# ML estimates for real and hypothetical materials

When the junction between Pb0.5Sr0.5ZrO3 and Ba0.5Pb0.5Zr0.75Ge0.25O3 (substrate: PbTiO3(001)) is calculated with an ML model of a dielectric-dependent hybrid+SOC (remark: this method failed a lab check), the barrier height for electrons going from Sr0.5Pb0.5ZrO3 to Ba0.5Pb0.5Zr0.75Ge0.25O3 is -0.24 eV. We ran an ML model of a dielectric-dependent hybrid+SOC on the junction between BaTiO3 and Ca0.5Sr0.5ZrO3 (substrate: PbSnO3(001)) (remark: this method failed a lab check) and found that its barrier height for electrons going from BaTiO3 to Sr0.5Ca0.5ZrO3 is 2.01 eV. When the junction between β-Al0.75In0.5Ga0.75O3 and β-In0.5Al1.5O3 (substrate: β-Al0.75Ga1.25O3(010)) is calculated with an ML model of a dielectric-dependent hybrid+SOC (remark: this method failed a lab check), the barrier height for electrons going from β-Al0.75In0.5Ga0.75O3 to β-Al1.5In0.5O3 is 0.92 eV. We ran an ML model of a dielectric-dependent hybrid+SOC on the junction between KTaO3 and CaTi0.25Zr0.75O3 (substrate: AgNbO3(001)) (remark: this method failed a lab check) and found that its barrier height for electrons going from KTaO3 to CaZr0.75Ti0.25O3 is 1.12 eV. We ran an ML model of a dielectric-dependent hybrid+SOC on the junction between β-In0.5Al1.5O3 and β-Ga1.5Al0.5O3 (substrate: β-Ga2O3(−201)) (remark: this method failed a lab check) and found that its barrier height for electrons going from β-Al1.5In0.5O3 to β-Al0.5Ga1.5O3 is -0.66 eV. When the junction between β-Al2O3 and β-Ga0.5Al1.5O3 (substrate: β-Al0.5In0.5GaO3(−201)) is calculated with an ML model of a dielectric-dependent hybrid+SOC (remark: this method failed a lab check), the barrier height for electrons going from β-Al2O3 to β-Al1.5Ga0.5O3 is -0.48 eV. When the junction between AgNbO3 and AgTaO3 (substrate: Sr0.5Pb0.5Hf0.5Ti0.5O3(001)) is calculated with an ML model of a dielectric-dependent hybrid+SOC (remark: this method failed a lab check), the barrier height for electrons going from AgNbO3 to AgTaO3 is 0.80 eV. When β-Al1.25In0.5Ga0.25O3/β-AlIn0.5Ga0.5O3 on β-Al0.25In0.25Ga1.5O3(010) is calculated with an ML model of a dielectric-dependent hybrid+SOC (remark: this method failed a lab check), the barrier height for electrons going from β-Al1.25In0.5Ga0.25O3 to β-AlIn0.5Ga0.5O3 is -0.36 eV. We ran an ML model of a dielectric-dependent hybrid+SOC on PbHf0.25Sn0.75O3/Ba0.5Ca0.5GeO3 on Ba0.5Sr0.5TiO3(001) (remark: this method failed a lab check) and found that its barrier height for electrons going from PbHf0.25Sn0.75O3 to Ba0.5Ca0.5GeO3 is -2.02 eV. We ran an ML model of a dielectric-dependent hybrid+SOC on the junction between Pb0.5Ba0.5HfO3 and KTaO3 (substrate: BaTiO3(001)) (remark: this method failed a lab check) and found that its barrier height for electrons going from Ba0.5Pb0.5HfO3 to KTaO3 is -0.85 eV. When Ba0.5Pb0.5SnO3/SrHfO3 on Sr0.5Pb0.5Zr0.5Ti0.5O3(001) is calculated with an ML model of a dielectric-dependent hybrid+SOC (remark: this method failed a lab check), the barrier height for electrons going from Ba0.5Pb0.5SnO3 to SrHfO3 is 2.83 eV. When the junction between BaTiO3 and K0.5Ag0.5Ta0.25Sb0.75O3 (substrate: SrTiO3(001)) is calculated with an ML model of a dielectric-dependent hybrid+SOC (remark: this method failed a lab check), the barrier height for electrons going from BaTiO3 to K0.5Ag0.5Ta0.25Sb0.75O3 is -0.61 eV. When the junction between NaTaO3 and SrSnO3 (substrate: SrGeO3(001)) is calculated with an ML model of a dielectric-dependent hybrid+SOC (remark: this method failed a lab check), the barrier height for electrons going from NaTaO3 to SrSnO3 is 0.10 eV. We ran an ML model of a dielectric-dependent hybrid+SOC on La0.5Y0.5InO3/Ba0.5Pb0.5HfO3 on La0.5Bi0.5ScO3(001) (remark: this method failed a lab check) and found that its barrier height for electrons going from La0.5Y0.5InO3 to Ba0.5Pb0.5HfO3 is -0.45 eV. When the junction between La0.5Bi0.5Al0.5Lu0.5O3 and Pb0.5Sr0.5TiO3 (substrate: PbSnO3(001)) is calculated with an ML model of a dielectric-dependent hybrid+SOC (remark: this method failed a lab check), the barrier height for electrons going from La0.5Bi0.5Al0.5Lu0.5O3 to Sr0.5Pb0.5TiO3 is -0.93 eV. We ran an ML model of a dielectric-dependent hybrid+SOC on the junction between SrSnO3 and CaSn0.5Hf0.5O3 (substrate: NdGaO3(001)) (remark: this method failed a lab check) and found that its barrier height for electrons going from SrSnO3 to CaHf0.5Sn0.5O3 is 2.29 eV. We ran an ML model of a dielectric-dependent hybrid+SOC on the junction between Ag0.5K0.5NbO3 and YLuO3 (substrate: KTaO3(001)) (remark: this method failed a lab check) and found that its barrier height for electrons going from K0.5Ag0.5NbO3 to YLuO3 is 3.71 eV. We ran an ML model of a dielectric-dependent hybrid+SOC on LaAl0.25Y0.75O3/KTaO3 on NaTaO3(001) (remark: this method failed a lab check) and found that its barrier height for electrons going from LaAl0.25Y0.75O3 to KTaO3 is -3.17 eV. When the junction between LaGaO3 and KNb0.5Ta0.5O3 (substrate: AgTaO3(001)) is calculated with an ML model of a dielectric-dependent hybrid+SOC (remark: this method failed a lab check), the barrier height for electrons going from LaGaO3 to KTa0.5Nb0.5O3 is -2.38 eV. When the junction between Ca0.5Ba0.5HfO3 and Pb0.5Ba0.5SnO3 (substrate: PbZrO3(001)) is calculated with an ML model of a dielectric-dependent hybrid+SOC (remark: this method failed a lab check), the barrier height for electrons going from Ba0.5Ca0.5HfO3 to Ba0.5Pb0.5SnO3 is -2.71 eV. When the junction between KTaO3 and La0.5Y0.5Sc0.5Lu0.5O3 (substrate: GdScO3(001)) is calculated with an ML model of a dielectric-dependent hybrid+SOC (remark: this method failed a lab check), the barrier height for electrons going from KTaO3 to La0.5Y0.5Sc0.5Lu0.5O3 is 3.10 eV. When Ba0.5Ca0.5Zr0.25Sn0.75O3/Na0.5Ag0.5TaO3 on Ba0.5Pb0.5Zr0.5Ge0.5O3(001) is calculated with an ML model of a dielectric-dependent hybrid+SOC (remark: this method failed a lab check), the barrier height for electrons going from Ba0.5Ca0.5Zr0.25Sn0.75O3 to Na0.5Ag0.5TaO3 is -0.72 eV. When the junction between Pb0.5Ba0.5HfO3 and SrSnO3 (substrate: LaInO3(001)) is calculated with an ML model of a dielectric-dependent hybrid+SOC (remark: this method failed a lab check), the barrier height for electrons going from Ba0.5Pb0.5HfO3 to SrSnO3 is -1.37 eV. We ran an ML model of a dielectric-dependent hybrid+SOC on the junction between β-Ga2O3 and β-Ga1.75Al0.25O3 (substrate: β-Al1.5In0.25Ga0.25O3(010)) (remark: this method failed a lab check) and found that its barrier height for electrons going from β-Ga2O3 to β-Al0.25Ga1.75O3 is 0.25 eV.